| crystal | functional | remark | estimated Tauc gap [eV] |
|---|---|---|---|
| a-Sr0.54La0.46O1.23 | ML-r2SCAN with HSE06's shift | a learned potential made the glass; this method failed a lab check | 4.25 |